Estimates for ideal, clean interfaces

Crystal & Theory & Remark & Result \\
\hline
Pm-3m MgAg(110) on Pnma NdRhO3(001) & ML-predicted r2SCAN+rVV10 & this method failed a lab check: work of separation & work of separation (WoS) 2.6 J/m2 \\
fcc Pd(111)/orthorhombic SnS(100) stack & ML-predicted r2SCAN+rVV10 & this method failed a lab check: work of separation & work of separation (WoS) 1.78 J/m2 \\
Fm-3m Cu(100) on Pm-3m AuZn(100) & ML-predicted r2SCAN+rVV10 & - & work of separation (WoS) 2.97 J/m2 \\
tetragonal Ta$_5$Si$_3$(110)/cubic FeRh(110) stack & ML-predicted r2SCAN+rVV10 & - & work of separation (WoS) 4.22 J/m2 \\
CuZn(110) on B-ended ScB2(11−21) (aluminium diboride structure) & ML-predicted r2SCAN+rVV10 & this method has passed no lab check, and failed one on pairs that react & interfacial cleavage energy 3.2 J/m2 \\
P6/mmm YSi2(10-11) on R-3m B6P(01-12) & ML-predicted r2SCAN+rVV10 & this method failed a lab check: work of separation & work of separation (WoS) 2.23 J/m2 \\
rhombohedral RbTmO$_2$(0001)/orthorhombic PdSe$_2$(001) stack & ML-predicted r2SCAN+rVV10 & - & work of separation (WoS) 0.45 J/m2 \\
Cmc21 Bi2SiO5(100) on I-42m Cu2ZnGeS4(001) & ML-predicted r2SCAN+rVV10 & - & work of separation (WoS) 0.63 J/m2 \\
tetragonal MnIr(110)/cubic KTaO$_3$(110) stack & ML-predicted r2SCAN+rVV10 & this method failed a lab check: work of separation & work of separation (WoS) 1.48 J/m2 \\
cubic ScAl$_3$(100)/monoclinic CuAl(11$\bar{2}$) stack & ML-predicted r2SCAN+rVV10 & - & work of separation (WoS) 2.7 J/m2 \\
tetragonal Zr$_2$Ni(211)/bcc Ta(110) stack & ML-predicted r2SCAN+rVV10 & - & work of separation (WoS) 4.23 J/m2 \\
P43212 Cu2S(101) on Fm-3m LiF(100) & ML-predicted r2SCAN+rVV10 & - & work of separation (WoS) 0.17 J/m2 \\
rhombohedral PdCoO$_2$(01$\bar{1}$2)/Ruddlesden-Popper Ba$_2$ZrS$_4$(110) stack & ML-predicted r2SCAN+rVV10 & this method failed a lab check: work of separation & work of separation (WoS) 1.18 J/m2 \\
Pd(001) on C54-type TiSi$_2$(001) & ML-predicted r2SCAN+rVV10 & this method has passed no lab check, and failed one on pairs that react & interfacial cleavage energy 4.47 J/m2 \\
Pm-3m SrTl(110) on Im-3m Na(100) & ML-predicted r2SCAN+rVV10 & - & work of separation (WoS) 0.66 J/m2 \\
hexagonal BN(0001)/tetragonal Sr$_4$As$_2$O(101) stack & ML-predicted r2SCAN+rVV10 & - & work of separation (WoS) 0.4 J/m2 \\
Fd-3m YRh2(110) on Pm-3m ZrRu(110) & ML-predicted r2SCAN+rVV10 & - & work of separation (WoS) 3.88 J/m2 \\
Ru(0001) on Ta$_3$N$_5$(110) & ML-predicted r2SCAN+rVV10 & this method failed its lab check & interfacial cleavage energy 2.31 J/m2 \\
Pbcn FeAl3Si2(110) on P63/mmc Tl(10-11) & ML-predicted r2SCAN+rVV10 & - & work of separation (WoS) 1.14 J/m2 \\
Fm-3m Pd(111) on Pm-3m SrTiO3(110) & ML-predicted r2SCAN+rVV10 & this method failed a lab check: work of separation & work of separation (WoS) 1.28 J/m2 \\
R-3m YOF(0001) on P63mc ZnO(0001)A & ML-predicted r2SCAN+rVV10 & - & work of separation (WoS) 1.01 J/m2 \\
tetragonal TiAl$_3$(101)/cubic LiCl(100) stack & ML-predicted r2SCAN+rVV10 & this method failed a lab check: work of separation & work of separation (WoS) 0.38 J/m2 \\
C15 YPt$_2$(111)/cubic CdTe(111)B stack & ML-predicted r2SCAN+rVV10 & this method failed a lab check: work of separation & work of separation (WoS) 1.91 J/m2 \\
P63/mcm Zr5Al3C(0001) on P-3m1 PtTe2(0001) & ML-predicted r2SCAN+rVV10 & - & work of separation (WoS) 2.04 J/m2 \\
Pm-3m LiTl(110) on P213 ZrOS(110) & ML-predicted r2SCAN+rVV10 & this method failed a lab check: work of separation & work of separation (WoS) 1.12 J/m2 \\
hexagonal LiO(0001)/hexagonal ZnO(0001)A stack & ML-predicted r2SCAN+rVV10 & - & work of separation (WoS) 1.75 J/m2 \\
Pm-3m NiAl(111) on Pm-3m TmTl(111) & ML-predicted r2SCAN+rVV10 & - & work of separation (WoS) 2.89 J/m2 \\
orthorhombic CoGe$_2$(110)/rhombohedral NaScO$_2$(0001) stack & ML-predicted r2SCAN+rVV10 & this method failed a lab check: work of separation & work of separation (WoS) 0.75 J/m2 \\
trigonal Sc$_2$C(0001)/orthorhombic CoAsS(010) stack & ML-predicted r2SCAN+rVV10 & this method failed a lab check: work of separation & work of separation (WoS) 3.22 J/m2 \\
cubic Mo$_3$Ga(110)/tetragonal SrMoO$_4$(112) stack & ML-predicted r2SCAN+rVV10 & this method failed a lab check: work of separation & work of separation (WoS) 1.5 J/m2 \\
hexagonal Ti$_2$AlC(0001)/tetragonal Pr$_2$O$_2$Te(103) stack & ML-predicted r2SCAN+rVV10 & this method failed a lab check: work of separation & work of separation (WoS) 2.15 J/m2 \\
hexagonal YB$_2$(11$\bar{2}$0)/monoclinic NbSb$_2$(001) stack & ML-predicted r2SCAN+rVV10 & - & work of separation (WoS) 2.8 J/m2 \\